Pd5Zn2 (Ibam, #72)
functional: ML-r²SCAN
θD: 286 K

Au4GaGe (P4/mmm, #123)
functional: ML-r²SCAN
θD: 132 K

BaLaMnNi3O8 (Amm2, #38)
functional: ML-r2SCAN+U
θD: 506 K

LaEuGe4Ir4 (P3m1, #156)
functional: ML-r²SCAN
θD: 283 K